- Y3CuGa3 [C2/m]: ML-r²SCAN stiffness matrix element C11 142 GPa
- ordered Ba₀.₇₅Sr₀.₂₅AlAu [P2₁]: ML-r²SCAN stiffness matrix element C11 68 GPa
- Co₄LuGe₂ [Pnnm]: ML-r²SCAN stiffness matrix element C11 225 GPa
- ZnIn2Te3Se [P1]: ML-r2SCAN+rVV10 stiffness matrix element C11 49 GPa
- Co₂Ac₂O₃Se₂ [P1]: ML-r²SCAN stiffness matrix element C11 150 GPa
- ordered Mg₆.₅Zn₃.₅PdPt [C2/m]: ML-r²SCAN stiffness matrix element C11 124 GPa
- Pt₉VSc₂ [P4/mmm]: ML-r²SCAN stiffness matrix element C11 332 GPa
- Ti₆Mn₂B [P4/mmm]: ML-r²SCAN stiffness matrix element C11 217 GPa
- ScFe3N [Pm-3m]: ML-r²SCAN stiffness matrix element C11 246 GPa
- Zr₆MgSb₂ [P6̄2m]: ML-r²SCAN stiffness matrix element C11 181 GPa
- Ca3S2F2 [P21/c]: ML-r²SCAN stiffness matrix element C11 104 GPa
- TaCoRuIr [Pmmm]: ML-r²SCAN stiffness matrix element C11 393 GPa
- K₃Si [P6₃/mmc]: ML-r2SCAN+rVV10 stiffness matrix element C11 15 GPa
- Ni₂₈GaVMnN [P4/mmm]: ML-r²SCAN stiffness matrix element C11 322 GPa
- FeCu₂Ni₉AsRh [P6/mmm]: ML-r²SCAN stiffness matrix element C11 332 GPa
- ReTmSr₂Se₆ [Fm3̄m]: ML-r²SCAN stiffness matrix element C11 115 GPa
- Sn₂Co₃W [P4/mmm]: ML-r²SCAN stiffness matrix element C11 253 GPa
- Pd₄Cu₃Ga₉Zn₂Y₉ [P6̄m2]: ML-r²SCAN stiffness matrix element C11 149 GPa
- skutterudite Ru₄NdSb₁₂: ML-r²SCAN stiffness matrix element C11 205 GPa
- Ti₄GeC₂ [P6₃/mmc]: ML-r²SCAN stiffness matrix element C11 344 GPa
- AuPd₅Cu₂InLa₇ [P3̄1m]: ML-r²SCAN stiffness matrix element C11 92 GPa
- TiFeZnF₆ [C2]: ML-r2SCAN+U stiffness matrix element C11 117 GPa
- VPdAs₂ [P4/nmm]: ML-r²SCAN stiffness matrix element C11 170 GPa
- CuCoY₅Li₃ [P3]: ML-r²SCAN stiffness matrix element C11 64 GPa